Estimates, from a fitted model

Columns: ML-estimated heat of formation [eV/at.]; ML-estimated bulk modulus B [GPa]; ML-estimated total thermal conductivity [W/(m K)]; ML-estimated Debye temperature [K]
Ba<sub>2</sub>Mg<sub>2</sub>Zn<sub>2</sub>Sn<sub>3</sub>, -0.50 39 1.75 246
In<sub>0.84</sub>Te<sub>0.2</sub>S<sub>0.8</sub>, -0.62 41 0.95 200
H<sub>12</sub>Ru<sub>24</sub>, 0.07 280 38.7 473
TeBr<sub>4</sub>, -0.39 10 0.54 113
YbCd<sub>2</sub>, -0.35 48 30.4 183
K<sub>6</sub>Cu<sub>3</sub>RuBr<sub>15</sub>, -1.21 16 0.64 137
SbAu<sub>3</sub> (Pmmn), 0.00 100 23.8 141
Ca<sub>3</sub>As<sub>2</sub>, -1.28 45 2.84 296
FeIn<sub>2</sub>La<sub>4</sub>Se<sub>10</sub>, -1.60 54 0.86 213
RhSn<sub>3</sub>, -0.36 100 11.0 257
Ba(PF<sub>6</sub>)F, -3.38 40 1.68 294
Nd<sub>4</sub>CoSn, -0.42 49 0.85 190
CaGeO<sub>4</sub>, -2.10 90 3.51 420
Y<sub>2</sub>Si, -0.72 69 4.55 340
SrFe<sub>2</sub>Se<sub>2</sub>S, -1.05 41 1.50 228
LaCu, -0.15 47 20.1 170
Hf<sub>3</sub>MnO<sub>8</sub>, -3.34 200 3.22 450
VO<sub>3</sub>, -2.12 51 4.29 416
BaZnI<sub>4</sub>, -1.41 17 0.51 124
Ba<sub>2</sub>Lu<sub>6</sub>Zn<sub>2</sub>Se<sub>3</sub>O<sub>10</sub>, -3.11 110 1.76 303
Cu<sub>2</sub>GeW<sub>12</sub>O<sub>28</sub>, -1.94 210 5.9 403
SrTe<sub>2</sub>F<sub>10</sub>, -2.66 29 0.75 230
GdCu<sub>0.95</sub>Zn<sub>0.05</sub>Br<sub>2.968</sub>, -1.59 25 0.63 157
AsTe<sub>3</sub>, -0.02 26 1.04 162